Formula, Symmetry, Method, Remark, Highest-frequency Γ mode without LO–TO splitting [cm-1]
orthorhombic AgBMoSe7Zn2, Pmn2_1, ML-DFT-r2SCAN, without LO-TO splitting, 616
rhombohedral As3Bi3Ga6Se16, R-3m, ML-r2SCAN+rVV10, without LO-TO splitting, 293
tetragonal Ba2In7Zn, P4mm, ML-DFT-r2SCAN, without LO-TO splitting, 172
trigonal Mg2Mn2Nb2O9, P-3c1, ML-r2SCAN+U, without LO-TO splitting, 778
tetragonal AuCHf2Ti, P4/mmm, ML-DFT-r2SCAN, without LO-TO splitting, 579
orthorhombic In2O3RaS, Imm2, ML-DFT-r2SCAN, without LO-TO splitting, 639
monoclinic BO2Rb, P2, ML-r2SCAN+U, without LO-TO splitting, 1488
Ac2O3, R-3c, ML-DFT-r2SCAN, without LO-TO splitting, 489
orthorhombic Ag2As5Li3O25Se5, Pnma, ML-r2SCAN+U, without LO-TO splitting, 975
triclinic MnO6V2Zr, P1, ML-r2SCAN+U, without LO-TO splitting, 664
tetragonal BrNdO, P4/nmm, ML-DFT-r2SCAN, without LO-TO splitting, 496
hexagonal GaIr4Pr, P-6m2, ML-DFT-r2SCAN, without LO-TO splitting, 263
GaNbWO6, P42nm, ML-r2SCANh, without LO-TO splitting, 852
triclinic Be4Mg2N9V3, P-1, ML-DFT-r2SCAN, without LO-TO splitting, 973
orthorhombic Be3CuGeP8Zn6, Cmm2, ML-r2SCANh, without LO-TO splitting, 526
orthorhombic HoO12Y7, I2_12_12_1, ML-r2SCANh, without LO-TO splitting, 601
CsI2Br, Pnma, ML-r2SCAN+rVV10, without LO-TO splitting, 168
trigonal F8Li4Ni3O4Sr3, P3, ML-r2SCAN+U, without LO-TO splitting, 671
rhombohedral As12CaCd2In12Te3, R3m, ML-r2SCAN+rVV10, without LO-TO splitting, 241
monoclinic CdO11Pb2Rh2Sc2, Cc, ML-DFT-r2SCAN, without LO-TO splitting, 652
monoclinic AsO4Te, C2/m, ML-r2SCAN+U, without LO-TO splitting, 789
tetragonal Mg2Ni3, P4_2/mnm, ML-DFT-r2SCAN, without LO-TO splitting, 343
tetragonal Am2Ba3O7, I4/mmm, ML-DFT-r2SCAN, without LO-TO splitting, 543
hexagonal C8InMo21V3, P6_3/mmc, ML-DFT-r2SCAN, without LO-TO splitting, 641
trigonal Eu3N8O6P6, P-3, ML-DFT-r2SCAN, without LO-TO splitting, 1277
triclinic AlO5SiTi, P-1, ML-r2SCAN+U, without LO-TO splitting, 1005
Sc2S2Se, P63/mmc, ML-DFT-r2SCAN, without LO-TO splitting, 364
monoclinic As3Sr2Zn2, C2/m, ML-r2SCAN+rVV10, without LO-TO splitting, 243
rhombohedral BeFe2MnS4, R32, ML-DFT-r2SCAN, without LO-TO splitting, 520
CuSi2P3, Cmc21, ML-DFT-r2SCAN, without LO-TO splitting, 520
triclinic La2N2Tb2Te3, P-1, ML-DFT-r2SCAN, without LO-TO splitting, 604
triclinic Al3Ca2O8, P-1, ML-r2SCAN+U, without LO-TO splitting, 935